1. 3C-Ag, dilute La impurity: ML-r2SCAN meta-GGA heat of solution from its element 0.04 eV
2. Sn₂Ag₃Si₃P₆ (I4̄3m), Se_P center, in the growth that favours it most: ML-r2SCAN with HSE06 band edges (remark: further charges may be stable) formation energy with Fermi level in mid gap 1.26 eV